SrMgInGa (R-3m) was studied in ML-DFT-r2SCAN, where its interband ε2 (0.75 eV) equals 34.